ML estimates for real and hypothetical materials (not first-principles results).

Task: estimate the ML-r2SCAN result for MnPt5Sn (P4/mmm).
Answer: shear elastic modulus 69 GPa